Within ML-r²SCAN shifted to the HSE06 gap, disodium tetraborate (Na2B4O7) (P-1, #2) is found to have a νd of 84.
Na2PbMoO6 (R3) was studied in ML-r²SCAN shifted to the HSE06 gap, where its predicted absorption onset energy minus bandgap equals 0.239 eV.